tellurium dioxide in Pbca, no. 61, interstitial Au (Au(i)), in the growth that favours it most by ML-r2SCAN+rVV10 with HSE06 band edges (remark: further charges may be stable) => formation energy with the Fermi level at midgap 2.07 eV
Cd3MgTe4 in I-42m, no. 121, Cd self-interstitial (Cd(i)), in the growth that favours it most by ML-r2SCAN+rVV10 with HSE06 band edges (remark: further charges may be stable) => formation energy with the Fermi level at midgap 1.28 eV
zinc silicate in Pnma, no. 62, O-site N (NO), in the growth that favours it most by ML-r2SCAN with HSE06 band edges (remark: further charges may be stable) => formation energy with the Fermi level at midgap 2.35 eV
Cd4Te3Se in Pmm2, no. 25, Se-site F (FSe) by an ML model of the study of a defect (r2SCAN+rVV10, against HSE06's band edges) (remark: further charges may be stable) => E_form (mid-gap Fermi level, growth conditions favoring the defect) 1.06 eV
AgInTeSe in Cc, no. 9, Te-site Sb (SbTe), in the growth that favours it most by ML-r2SCAN+rVV10 with HSE06 band edges (remark: further charges may be stable) => formation energy with the Fermi level at midgap 0.95 eV
AgHgTeI in Pmma, no. 51, interstitial F (F(i)) by an ML model of the study of a defect (r2SCAN, against HSE06's band edges) (remark: further charges may be stable) => E_form (mid-gap Fermi level, growth conditions favoring the defect) 0.67 eV
CsSiAsTe in P-1, Nd on As's site, in the growth that favours it most by ML-r2SCAN with HSE06 band edges (remark: further charges may be stable) => formation energy with the Fermi level at midgap 2.70 eV
In(NH3)F3 in R3c, O on H's site, in the growth that favours it most by ML-r2SCAN with HSE06 band edges (remark: further charges may be stable) => formation energy with the Fermi level at midgap 2.04 eV